| Compound | Symmetry | System | Method | Result |
|---|---|---|---|---|
| monoclinic Ca(BF₄)F | C2/c, #15 | - | ML-r2SCAN+U and HSE06 | band strength A of the most intense IR absorption 931 km/mol |
| monoclinic Ru₃Al₄Ge₂ | C2, #5 | - | ML-r2SCAN | ε2^inter(0.75 eV) 6.8 |
| tetragonal YPt₃Sb | I4mm, #107 | - | ML-r2SCAN | crystal density 13.0 g/cm³ |
| tetragonal LiAg₂AsSe₄ | I-42m, #121 | - | ML-r2SCAN | electron effective mass along the c axis 0.206 m0 |
| tetragonal Zr₃Si₅ | I4/mmm, #139 | - | ML-r2SCAN | real part of the dielectric function at 633 nm 4.5 |
| monoclinic KTl₃Re₂Cl₁₂ | C2/c, #15 | - | ML-r2SCAN+rVV10 | predicted V(dE_g/dV) 1.07 eV |
| monoclinic CaYRbTe₃ | P2₁/m, #11 | at a temperature of 300 K | ML-r2SCAN+rVV10 | phonon frequency below which 90% of the heat is carried 92 cm-1 |
| tetragonal Ba₂IrN | P4/mmm, #123 | - | ML-r2SCAN+rVV10 | unscreened intraband plasma energy 3.98 eV |
| tetragonal Eu₂YbAsCl₃ | P4/mmm, #123 | - | ML-r2SCAN+rVV10 | mean atomic volume 28.0 A^3/atom |
| triclinic Gd₂Th₂Se₃O₄ | P-1, #2 | - | ML-r2SCAN | constant-volume specific heat capacity at 298 K 0.230 kJ/(kg K) |
| hexagonal Ti₂SiSb | P6₃/mmc, #194 | - | ML-r2SCAN | C44 99.9 GPa |
| Ba9Mg3La4Fe8O30 | P1 | - | ML-r2SCAN+U | maximum atomic magnetic moment μ_max 3.82 μB |
| trigonal Cs₃ZnNi₂F₉ | P-3m1, #164 | - | ML-r2SCAN+U shifted to the HSE06 gap | refractive index along the c axis at 589 nm 1.60 |
| monoclinic MgAlBi₂ | C2/m, #12 | - | ML-r2SCAN+rVV10 | Fermi-level density of states g(EF) in the presence of SOC 0.279 per eV per atom |
| orthorhombic InSrRh₂Al₄ | Amm2, #38 | - | ML-r2SCAN | reflectivity at the bottom of the spectral dip 37.4 % |
| orthorhombic Cs₂CaZnSb₂ | Pmc2₁, #26 | - | ML-r2SCAN+rVV10 | ΔE(VB1–VB2) 0.016 eV |